Approximate values: calculated results with some random noise added.

Entry for the Be–Be complex (Be$_{\mathrm{B}}$–Be$_{\mathrm{B}}$) in zincblende boron nitride (remark: a level of Be_B–Be_B(0) may be missing): approximate r2SCAN meta-GGA E(0/−) - E$_{VBM}$ = about 0.15 eV.
If approximate HSE06 hybrid DFT is used for the Sr–Ta complex (Sr$_{\mathrm{Hf}}$–Ta$_{\mathrm{Hf}}$) in HZO (Pc, compositionally ordered alloy), the resulting E(2−/3−) - E$_{VBM}$ is 5.05 eV.
The approximate PBE0 functional places the E(+/0) - E$_{VBM}$ for the Hf–Zn complex (Hf$_{\mathrm{Al}}$–Zn$_{\mathrm{Al}}$) in α-alumina at 0.72 eV.
The approximate PBE0 data give the E(2+/0) - E$_{VBM}$ for the O–O complex (O$_{\mathrm{N}}$–O$_{\mathrm{N}}$) in w-aluminum nitride as 4.8 eV.
We report the approximate r2SCAN meta-GGA E(2+/+) - E$_{VBM}$ for the N–vacancy complex (N$_{\mathrm{B}}$–V$_{\mathrm{B}}$) in h-boron nitride (P6$_{3}$/mmc) (remark: N_B–v_B(+2) may not be converged) as 1.1 eV.
